Machine-learning estimates for real and hypothetical materials (not first-principles results):

Ba2BeAs2 (Cmc2_1) | ML-r²SCAN | ε_inf: 8.5
Rb3TeO4F (P-43m) | ML-PBEsol+U | ε(0): 6.41
InxGa1−xAs (x = 0.4375)/Zn0.6875Cd0.3125S0.625Se0.375 heterojunction grown on GaAs(001) | ML-HSE06 + SOC (remark: this method failed a lab check) | conduction band lineup (Zn0.6875Cd0.3125S0.625Se0.375 measured from In0.4375Ga0.5625As): 0.26 eV
non-crystalline Sn0.49In0.33Zr0.18O1.835 | ML-r²SCAN+rVV10 (remark: a learned potential made the glass) | mass density (ρ): 6.45 g/cc
Y4RhIn8 (Pmm2) | ML-r²SCAN | ΔHf: -0.59 eV per atom
ZrNCl monolayer/CuZn(110) | ML-r²SCAN+rVV10 with HSE06 band edges (remark: this method failed a lab check) | electron Schottky barrier: 0.26 eV
SrPd2Sb (Pnma), (201) surface | ML-r²SCAN | work function: 3.52 eV
zinc blende-type BAs(110) covered by Pb(111) | ML-r²SCAN+rVV10 (remark: this method failed a lab check) | interface separation energy: 0.86 J m-2
RbK(BH4)2 (R-3m) | ML-r²SCAN | CBM effective mass: 0.66 m_e
Ba5GeO12 (R3m) | ML-HSE06 | ε_inf: 3.14
B-type pentoxide-type Nb2O5(100) covered by CuAu(101) | ML-r²SCAN+rVV10 (remark: this method failed a lab check) | interface separation energy: 0.75 J m-2
bilayer AgC2PH2I | ML-r²SCAN+rVV10 (remark: this method failed a lab check) | separation energy per unit area: 0.252 J m-2
BaTi(AsO4)2 (C2/m), neutral oxygen monovacancy, O-rich growth conditions | ML-r²SCAN | formation enthalpy: 2.01 eV
VTc(111) [Pm-3m]/BAs(110) [F-43m] interface | ML-r²SCAN+rVV10 with HSE06 band edges (remark: this method failed a lab check) | electron Schottky barrier: 1.25 eV
In0.1875Al0.125Ga0.6875As0.125P0.875/AlAs1−xPx (x = 0.3125) heterojunction grown on GaAs(001) | ML-HSE06 + SOC (remark: this method failed a lab check) | valence band lineup (In0.1875Al0.125Ga0.6875As0.125P0.875 measured from AlAs0.6875P0.3125): 0.28 eV
AgCo2GaTe4 (I-42m), temperature: 300 | ML-r²SCAN | isotropic average of the lattice thermal conductivity tensor at 300 K without isotopic disorder (phonon Boltzmann equation, r2SCAN meta-GGA): 4.4 W m-1 K-1
Hf5Ge3 (P63/mcm) | ML-r²SCAN | direction-averaged coefficient of linear thermal expansion (CLTE) at 300 K: 7.9 ppm/K
SrTiO3(110) [Pm-3m] with a WSe2(0001) [P6_3/mmc] overlayer | ML-r²SCAN+rVV10 with HSE06 band edges | valence band lineup (WSe2 measured from SrTiO3): 2.07 eV
Hf3GeO8 (I-42m) | ML-HSE06 | ε_inf: 4.25
In2GeSe (I4_1/amd), neutral selenium monovacancy, Se-rich growth conditions | ML-r²SCAN+rVV10 | formation enthalpy: 2.46 eV
a-SiO2/a-HfO2 interface with P–C oxide interlayer (cation ratio 75:25) | ML-r²SCAN (remark: a learned potential made the glass; this method failed a lab check; the HfO2 is largely crystalline) | threshold voltage shift ΔVth: -0.558 V
Zr4Zn2O (Fd-3m) | ML-r²SCAN | estimated band-gap energy: 0.00 eV
Ta2B(001) [I4/mcm]/K2Te(111) [Fm-3m] interface, lattice match 3 | ML-r²SCAN+rVV10 with HSE06 band edges (remark: this method failed a lab check) | electron Schottky barrier: 0.04 eV
lead disulfide (I4/mcm) | ML-GW (G0W0@HSE06) | estimated band-gap energy: 0.72 eV